tetragonal PtFeSc₂C (P4/mmm), neutral vacancy on the Sc sublattice, Sc-rich conditions by ML-r2SCAN → formation energy 3.81 eV
Sr3VCu2O9 (R-3), neutral O vacancy, O-rich by ML-r2SCAN → formation energy -0.07 eV